Within ML-r2SCAN meta-GGA, Sc2NiAu6 (space group C2/m) is found to have a ħω_p of 3.97 eV.
Within ML-r2SCAN meta-GGA, NiGe3P3 (space group P21) is found to have a ħω_p of 2.63 eV.
Within ML-r2SCAN meta-GGA, BaSr4Ga2GePt8 (space group Pm) is found to have a ħω_p of 3.19 eV.
Within ML-r2SCAN meta-GGA, Ca2Ag15Mg2 (space group R-3m) is found to have a ħω_p of 5.64 eV.
Within ML-r2SCAN meta-GGA, Ge6BN5 (space group I-42m) is found to have a ħω_p of 2.00 eV.
Within ML-r2SCAN+rVV10, AlSe2 (space group P-3m1) is found to have a ħω_p of 4.24 eV.
Hf15AgSi16 (space group Cm) was studied in ML-r2SCAN meta-GGA, where its ħω_p equals 2.40 eV.
Within ML-r2SCAN meta-GGA, La2ScMn4Si3Ge2 (space group Pm-3m) is found to have a ħω_p of 2.05 eV.
La2Pd3Cd4Si (space group P-4m2) was studied in ML-r2SCAN meta-GGA, where its ħω_p equals 3.77 eV.
Within ML-r2SCAN meta-GGA, Y3Rh7P2 (space group R-3m) is found to have a ħω_p of 3.16 eV.
Ti4TaPd3 (space group Pmmm) was studied in ML-r2SCAN meta-GGA, where its ħω_p equals 3.74 eV.
Within ML-r2SCAN+rVV10, CoSnS3 (space group P21/m) is found to have a ħω_p of 1.34 eV.
Within ML-r2SCAN meta-GGA, Ba3Ga3CoSi3Ni7 (space group P4/nmm) is found to have a ħω_p of 3.29 eV.
Ca2Ir2Ga (space group C2/c) was studied in ML-r2SCAN meta-GGA, where its ħω_p equals 2.66 eV.
Ba8CuAu3 (space group R-3m) was studied in ML-r2SCAN+rVV10, where its ħω_p equals 2.30 eV.
Within ML-r2SCAN meta-GGA, Cr10Cu3AgAs3Se17 (space group Cmmm) is found to have a ħω_p of 1.64 eV.
Sr2MgS3Si4 (space group P-4m2) was studied in ML-r2SCAN meta-GGA, where its ħω_p equals 4.28 eV.
Y2Zr2GeAs4Se (space group Cmmm) was studied in ML-r2SCAN+rVV10, where its ħω_p equals 3.84 eV.
Dy4Ni3Ir (space group Pmm2) was studied in ML-r2SCAN meta-GGA, where its ħω_p equals 3.68 eV.
Hf2AlN (space group P63/mmc) was studied in ML-r2SCAN meta-GGA, where its ħω_p equals 4.45 eV.
ZrTaTi3Si2Ge2Mo (space group P2/m) was studied in ML-r2SCAN meta-GGA, where its ħω_p equals 2.84 eV.
Within ML-r2SCAN meta-GGA, Hf3VGa2N2 (space group P3m1) is found to have a ħω_p of 3.00 eV.
K2Rb3Np10Se18S12 (space group Immm) was studied in ML-r2SCAN+rVV10, where its ħω_p equals 1.38 eV.
In4AlSn (space group C2/m) was studied in ML-r2SCAN meta-GGA, where its ħω_p equals 7.95 eV.